{"formula": "Co4CuTe10", "sg": "C2/m, no. 12", "xc": "ML-PBEsol", "predicted electronic band gap [eV]": 0.00}
{"formula": "I7O13", "sg": "P1, no. 1", "xc": "ML-r²SCAN+U", "predicted electronic band gap [eV]": 1.13}
{"formula": "CsMgMnSbO6", "sg": "P-1", "xc": "ML-r²SCAN", "predicted electronic band gap [eV]": 2.58}
{"formula": "Zr3Mo2TaO6", "sg": "C2/m", "xc": "ML-r²SCAN", "predicted electronic band gap [eV]": 0.00}